Task: estimate the ML-r2SCAN+rVV10 result for Be(0001) on IrO2(110) (rutile structure) (remark: this method failed a lab check).
Answer: contact angle θ 30 deg

Q: What does ML-r2SCAN+rVV10 give for a film of Rh (111) on NiSi2 (111) (fluorite structure) (remark: this method failed a lab check)?
A: The contact angle θ is 49 deg.

Q: What does ML-r2SCAN+rVV10 give for Ni(111) on HfC(001) (rock salt structure) (remark: this method failed a lab check)?
A: The contact angle θ is 72 deg.

Task: estimate the ML-r2SCAN+rVV10 result for a film of Mg (0001) on Pb-terminated PbTiO3 (100) (tetragonal perovskite structure) (remark: this method failed a lab check).
Answer: contact angle θ 91 deg

Q: What does ML-r2SCAN+rVV10 give for a film of TiAl (101) on Ni2Si (210) (Co2Si structure) (remark: this method failed a lab check)?
A: The contact angle θ is 24 deg.

Q: What does ML-r2SCAN+rVV10 give for a film of Ga (010) on MoO2 (−101) (tugarinovite structure) (remark: this method failed a lab check)?
A: The contact angle θ is 98 deg.

Task: estimate the ML-r2SCAN+rVV10 result for a film of CuAu (101) on Li2SiO3 (100) (lithium metasilicate structure) (remark: this method failed a lab check).
Answer: contact angle θ 129 deg

Q: What does ML-r2SCAN+rVV10 give for a film of TiN (001) on MoO2 (010) (tugarinovite structure) (remark: this method failed a lab check)?
A: The contact angle θ is 96 deg.

Task: estimate the ML-r2SCAN+rVV10 result for a film of Sr (001) on SrO-terminated SrTiO3 (001) (cubic perovskite structure) (remark: this method failed a lab check).
Answer: contact angle θ 0 deg

Q: What does ML-r2SCAN+rVV10 give for a film of Hf (0001) on YF3 (111) (β-YF3 structure) (remark: this method failed a lab check)?
A: The contact angle θ is 115 deg.

Task: estimate the ML-r2SCAN+rVV10 result for a film of Pt3Sn (111) on Al-terminated AlB2 (0001) (aluminium diboride structure) (remark: this method failed a lab check).
Answer: contact angle θ 29 deg

Q: What does ML-r2SCAN+rVV10 give for Ir(001) on NiGe(011) (MnP structure) (remark: this method failed a lab check)?
A: The contact angle θ is 86 deg.

Q: What does ML-r2SCAN+rVV10 give for a film of Ir (001) on K-terminated KMgF3 (001) (cubic perovskite structure) (remark: this method failed a lab check)?
A: The contact angle θ is 153 deg.

Q: What does ML-r2SCAN+rVV10 give for a film of Hf (0001) on Pd2Si (0001) (Fe2P structure) (remark: this method failed a lab check)?
A: The contact angle θ is 37 deg.

Q: What does ML-r2SCAN+rVV10 give for a film of CuZn (110) on Y-terminated YB2 (0001) (aluminium diboride structure) (remark: this method failed a lab check)?
A: The contact angle θ is 32 deg.

Q: What does ML-r2SCAN+rVV10 give for a film of CoAl (110) on CuAlO2 (01−12) (delafossite structure) (remark: this method failed a lab check)?
A: The contact angle θ is 118 deg.

Q: What does ML-r2SCAN+rVV10 give for a film of Ta (110) on LaPO4 (010) (monazite structure) (remark: this method failed a lab check)?
A: The contact angle θ is 131 deg.

Q: What does ML-r2SCAN+rVV10 give for a film of K (110) on W5Si3 (101) (W5Si3 structure) (remark: this method failed a lab check)?
A: The contact angle θ is 0 deg.

Task: estimate the ML-r2SCAN+rVV10 result for a film of Cu (001) on NaTaO3 (001) (orthorhombic perovskite structure) (remark: this method failed a lab check).
Answer: contact angle θ 123 deg

Task: estimate the ML-r2SCAN+rVV10 result for a film of Pb (111) on YAlO3 (100) (orthorhombic perovskite structure) (remark: this method failed a lab check).
Answer: contact angle θ 76 deg

Task: estimate the ML-r2SCAN+rVV10 result for a film of Al3Sc (111) on IrO2 (110) (rutile structure) (remark: this method failed a lab check).
Answer: contact angle θ 2 deg

Q: What does ML-r2SCAN+rVV10 give for a film of Ag (001) on La2SiO5 (−101) (X1 oxyorthosilicate structure) (remark: this method failed a lab check)?
A: The contact angle θ is 116 deg.

Q: What does ML-r2SCAN+rVV10 give for a film of Ti (0001) on LaOBr (001) (matlockite structure) (remark: this method failed a lab check)?
A: The contact angle θ is 131 deg.

Q: What does ML-r2SCAN+rVV10 give for a film of Sn (100) on Mo-terminated Mo2B (001) (CuAl2 structure) (remark: this method failed a lab check)?
A: The contact angle θ is 0 deg.

Task: estimate the ML-r2SCAN+rVV10 result for Ti(0001) on MoB2(10−14) (rhombohedral MoB2 structure) (remark: this method failed a lab check).
Answer: contact angle θ 3 deg

Q: What does ML-r2SCAN+rVV10 give for Ta(110) on Nb-ended Nb2AlC(0001) (211 MAX structure) (remark: this method failed a lab check)?
A: The contact angle θ is 38 deg.

Q: What does ML-r2SCAN+rVV10 give for a film of Sb (0001) on Al2O3 (100) (β-gallia structure) (remark: this method failed a lab check)?
A: The contact angle θ is 97 deg.

Q: What does ML-r2SCAN+rVV10 give for a film of Au (001) on OsB2 (210) (ruthenium diboride structure) (remark: this method failed a lab check)?
A: The contact angle θ is 21 deg.

Q: What does ML-r2SCAN+rVV10 give for a film of Sr (001) on B-terminated NbB2 (0001) (aluminium diboride structure) (remark: this method failed a lab check)?
A: The contact angle θ is 0 deg.

Q: What does ML-r2SCAN+rVV10 give for a film of CuAu (101) on WB (110) (α-MoB structure) (remark: this method failed a lab check)?
A: The contact angle θ is 11 deg.

Task: estimate the ML-r2SCAN+rVV10 result for a film of La (001) on LaInO3 (100) (orthorhombic perovskite structure) (remark: this method failed a lab check).
Answer: contact angle θ 2 deg

Q: What does ML-r2SCAN+rVV10 give for a film of NiAl (110) on AlN (10−10) (wurtzite structure) (remark: this method failed a lab check)?
A: The contact angle θ is 85 deg.